crystal	space group	case	theory	remark	result
Tm₃AlO₆	Cmc2₁	-	ML-r2SCAN	-	electron polaron mass 0.63 m_e
Y₂MoN₄	Fddd	-	ML-HSE06	-	predicted least direct gap 2.40 eV
ordered In₀.₇₅Al₀.₂₅Sb	I4̄2m	Sc atom occupying an Al lattice site, in the growth that favours it most	ML-r2SCAN+rVV10 with HSE06 band edges	further charges may be stable	formation energy with Fermi level at valence band top (charge -1) 2.63 eV
Y₂MnPt₄Ga₃	P4̄m2	-	ML-r2SCAN	-	universal anisotropy index 0.79
Mn₂₄H₃₂N₂O₄	P1̄	-	ML-r2SCAN+SOC	-	valence spin splitting 0.00 meV
P3̄1m CdAs₂O₆(101̄2) covered by Pm3̄m Ca₃BiN(100)	-	-	ML-r2SCAN+rVV10	-	interface dipole -3.07 eV
copper(II) arsenate	P1̄	-	ML-r2SCAN	-	highest longitudinal phonon frequency at gamma 896 cm-1
Ni(111)/CuAl2-type Ta₂Si(101)	-	-	ML-r2SCAN+rVV10	-	spacing 1.75 Å
Sr₂Zn₂Ge₃	Cmcm	-	ML-r2SCAN	-	formation energy with spin-orbit coupling -0.48 eV/atom
K₄Na₃AgI₈	R3̄m	-	ML-r2SCAN+rVV10	-	electron mass (along c) 0.36 m_e
Be₄NiO₅	Cmc2₁	-	ML-r2SCAN+U	-	minimum lattice thermal conductivity 3.03 W/(m K)
lithium dimolybdate	P1̄	interstitial O, in the growth that favours it most	ML-r2SCAN with HSE06 band edges	further charges may be stable	formation energy with Fermi level at valence band top (charge +2) -0.55 eV
TaCr₆Sn₆	Fdd2	-	ML-r2SCAN	-	universal anisotropy index 0.097
RbVO₂	R3̄m	-	ML-r2SCAN	-	elastic constant (C44) 51.6 GPa
Hf₆MoMg₅	P2/m	-	ML-r2SCAN	-	absorption of a small sphere in water (700 to 1350 nm) 4.50 μm²/μm³
Ni2SiO4	I4/mmm	neutral O vacancy, O-rich	ML-r2SCAN	-	unrelaxed formation energy 5.8 eV
Pm3̄m SrHg(100) covered by C2/m Ni₃Sn₄(001)	-	-	ML-r2SCAN+rVV10	-	contact potential 0.89 eV
NaLi3Co4ClO12	P-1	-	ML-r2SCAN+U	-	gap slope with pressure -12 meV/GPa
Li₄V₃CuGe₅O₂₀	P2₁/c	-	ML-r2SCAN	-	ionic permittivity 8.0
ordered Ca₀.₅Ba₂.₅La₂	P4/mmm	-	ML-r2SCAN	-	universal anisotropy index 1.71
CsNiInBr6	P312	-	ML-r2SCAN+U+rVV10 shifted to the HSE06 gap	-	birefringence at 589 nm 0.0228
LaZr₃GaPd₈Rh₃	R3m	-	ML-r2SCAN	probably metallic, and in good metals electrons carry most of the heat	minimum lattice thermal conductivity 0.797 W/(m K)
U₂Al₄In₂BiTe₁₂	P2	-	ML-r2SCAN+rVV10	-	hole mass (along c) 3.6 m_e
Ge₈H₁₈N₂NiS₂	Pc	-	ML-r2SCAN	-	r2SCAN gap without the coupling 1.66 eV